Surrogate-model predictions

formula  method  remark  work of separation [J/m²]
tetragonal W2B(211) with a hexagonal Mo2GaC(0001) overlayer  ML-estimated r2SCAN+rVV10  -  5.91
cubic GeTe(111) with a trigonal HfS2(0001) overlayer  ML-estimated r2SCAN+rVV10  -  0.28
orthorhombic Mo2C(010) with a cubic LuMg(111) overlayer  ML-estimated r2SCAN+rVV10  -  4.06
rhombohedral NaYS2(10-14) with a rhombohedral Pd20Te7(01-12) overlayer  ML-estimated r2SCAN+rVV10  this method failed a lab check: work of separation  1.04
hexagonal La(0001) with a cubic ZrC(100) overlayer  ML-estimated r2SCAN+rVV10  -  2.22
Fd-3m Pd13Te3(111) on R-3m MoB2(10-14)  ML-estimated r2SCAN+rVV10  -  3.1
tetragonal Ta5Ge3(110) with a tetragonal VNi3(101) overlayer  ML-estimated r2SCAN+rVV10  -  4.98
I41/amd Sn(100) on P-6c2 BaTiSi3O9(0001)  ML-estimated r2SCAN+rVV10  this method failed a lab check: work of separation  0.99
Mg-terminated MgB2(0001) (aluminium diboride structure)/Co(0001) interface  ML-estimated r2SCAN+rVV10  this method has passed no lab check, and failed one on pairs that react  3.17
cubic Ba3SnO(100) with a cubic NiMnSb(100) overlayer  ML-estimated r2SCAN+rVV10  -  1.93
chalcopyrite MgGeP2(110) with a tetragonal NbP(103) overlayer  ML-estimated r2SCAN+rVV10  this method failed a lab check: work of separation  1.25
Cmcm ScGe(001) on P4/mmm TiAl(110)  ML-estimated r2SCAN+rVV10  -  2.39
IrO2(100) (rutile structure)/Zn(0001) interface  ML-estimated r2SCAN+rVV10  this method has passed no lab check, and failed one on pairs that react  2.51
monoclinic SrBi2O4(100) with a tetragonal V8N(110) overlayer  ML-estimated r2SCAN+rVV10  this method failed a lab check: work of separation  1.88
Fm-3m Al(111) on Fddd TiGe2(001)  ML-estimated r2SCAN+rVV10  -  2.5
Pm-3m ZrIr3(111) on Fm-3m Yb(111)  ML-estimated r2SCAN+rVV10  -  3.2